# Predictions of a model fitted to DFT for materials that may not exist

ML-HSE06 run on cubic niobium iron antimonide (NbFeSb) (F-43m, no. 216), (100) surface, from the bulk band edges finished: ionisation energy = 4.2 eV
ML-r²SCAN run on YPd3/ZnS(001) finished: interfacial energy = 0.0 J/m²
ML-r2SCAN with HSE06 band edges run on monoclinic BaMg2(AsO4)2 (P21/c, no. 14), vacant O site (Va(O)), growth conditions giving the lowest defect formation energy (remark: further charges may be stable) finished: energy of defect formation with the Fermi level at the gap centre = 1.0 eV
ML-r²SCAN run on monoclinic sodium hydrogen sulfide (NaSH) (P21/m, no. 11) (remark: without LO-TO splitting) finished: ω_max(Γ) = 2682 cm^-1
ML-r2SCAN+rVV10 run on C4N4O3 (Pbcn) finished: effective mass of electrons = 5 m0
an ML model of a dielectric-dependent hybrid + SOC run on KTaO3/NaSbO3 interface, pseudomorphic on CaSnO3(001) (remark: this method failed a lab check) finished: valence band offset ΔEv (positive if lower in NaSbO3) = 0.5 eV
ML-r2SCAN+rVV10 with HSE06 band edges run on 1L PbI2/ZrSiSe interface (remark: this method failed a lab check) finished: n-type SBH = 0.7 eV
ML-r²SCAN run on monoclinic Sc6NiHg4Se14 (P2/c, no. 13) finished: elastic shear modulus = 20 GPa
ML-r²SCAN run on (001)-oriented orthorhombic La3TiFeNi3Ge2 surface (Pmm2, no. 25) finished: surface formation energy = 0.8 J/m²
ML-r²SCAN run on triclinic Gd4Ge3MoWO18 (P1, no. 1) finished: estimated bandgap = 2.9 eV
ML-r²SCAN run on trigonal Be35FeO36 (P3m1, no. 156) finished: estimated bandgap = 1.6 eV
ML-r²SCAN run on hexagonal Ca21H36I4Br2 (P-6, no. 174) finished: optical dielectric constant calculated with r2SCAN = 4.0
ML-r2SCAN+rVV10 with HSE06 band edges run on HfSe3 (P21/m), F on Se's site (remark: further charges may be stable) finished: charge-state transition level (+/0) referenced to the VBM = 0.9 eV
ML-r²SCAN run on monoclinic Ba6AsP2S (P21/c, no. 14) finished: bulk elastic modulus = 29 GPa
ML-r2SCAN+rVV10 with HSE06 band edges run on Pnnm FeSe2(101) on P42/mnm TiO2(100) finished: valence band offset ΔEv (positive if lower in TiO2) = 2.4 eV
ML-r²SCAN run on monoclinic PtSi2O6 (C2/c, no. 15) finished: ε∞ = 3.6
ML-r²SCAN run on Ca3PdCu (Pmmn) finished: plasma frequency = 3.8 eV
ML-r2SCAN and HSE06 run on trigonal KAgHfF6 (P312, no. 149) finished: static relative permittivity = 5.9
ML-r2SCAN+rVV10 run on Fm-3m Na2Se(111) on P-3m1 HfS2(0001) (remark: this method failed a lab check) finished: work of separation (WoS) = 0.3 J/m²
ML-r2SCAN with HSE06 band edges run on Pt3Zn/Si(100) (remark: this method failed a lab check) finished: n-type SBH = 0.7 eV
ML-r²SCAN run on tetragonal SrAuSn3 (I4mm, no. 107), Au/Sn site exchange, charge: 0 finished: swap energy ΔE_swap for two nearby atoms = 0.4 eV
ML-r2SCAN+rVV10 run on spinel MgSc2S4(100)/orthorhombic SrBi2Ta2O9(100) (remark: this method failed a lab check) finished: work of separation (WoS) = 1.7 J/m²
ML-r2SCAN+rVV10 run on bilayer CaB2Te6 (remark: this method failed a lab check) finished: reversible work of separation per unit interface area = 0.30 J/m²
ML-r2SCAN, from the Fermi surface run on hexagonal Nb2HfGa (P63/mmc, no. 194) finished: ⟨ωp⟩ = 4.3 eV
ML-r²SCAN run on hexagonal magnesium (Mg) (P63/mmc, no. 194), Ni in dilute solid solution finished: solution enthalpy referenced to the pure solute element = 0.4 eV
ML-r2SCAN+rVV10 with HSE06 band edges run on tetragonal KGd3O4Br2 (P4/mmm, no. 123), N incorporated on the O sublattice (N(O)) (remark: further charges may be stable) finished: charge-state transition level (+/0) referenced to the VBM = 1.4 eV
ML-r²SCAN run on C13H12Cl2O6Zn (P-1), neutral O vacancy, O-rich finished: formation energy = 2.9 eV
ML-r²SCAN run on tetragonal Mn2Pd2Al (I4/mmm, no. 139) finished: elastic shear modulus = 52 GPa
ML-HSE06 run on (110)-oriented triclinic LaAl3O4F4 surface (P-1, no. 2), from the bulk band edges finished: ionisation energy = 8.3 eV
ML-r2SCAN with HSE06 band edges run on corundum-type rhodium(III) oxide, C incorporated on the O sublattice (C(O)) (remark: further charges may be stable) finished: charge-state transition level (+/0) referenced to the VBM = 0.8 eV
ML-r2SCAN with HSE06 band edges run on Y3Au2/β-Ga2O3(-201) (remark: this method failed a lab check) finished: n-type SBH = -0.2 eV
ML-r2SCAN+rVV10 run on (11-20)-oriented hexagonal Y5S3 surface (P63/mcm, no. 193) finished: surface formation energy = 1.1 J/m²